compound  theory  remark  Schottky barrier to the conduction band [eV]
HfGa₂/3C-SiC(001)  ML-r2SCAN with HSE06 band edges  this method failed a lab check  0.46
VPt₂/GaN(0001)  ML-r2SCAN with HSE06 band edges  this method failed a lab check  1.26
VNi₂/InP(110)  ML-r2SCAN with HSE06 band edges  this method failed a lab check  0.30
Cr₃Ge/4H-SiC(0001)  ML-r2SCAN with HSE06 band edges  this method failed a lab check  1.09
ScIr2 on In2AsP(110)  ML-r2SCAN with HSE06 band edges  this method failed a lab check  -0.19
MoNi₃/6H-SiC(0001)  ML-r2SCAN with HSE06 band edges  this method failed a lab check  1.27
W on AlN(10-10)  ML-r2SCAN with HSE06 band edges  this method failed a lab check  2.67
ErAu on GaAs(110)  ML-r2SCAN with HSE06 band edges  this method failed a lab check; 4f levels left out  0.46
ScZn on Si(001), with segregated Cl  ML-r2SCAN with HSE06 band edges  this method failed a lab check  0.17
ScPt on AlP(110)  ML-r2SCAN with HSE06 band edges  this method failed a lab check  0.56
Hf₅Ga₃/SiGe(110)  ML-r2SCAN with HSE06 band edges  this method failed a lab check  0.55
Ni₃Sb/AlN(000-1)  ML-r2SCAN with HSE06 band edges  this method failed a lab check  3.32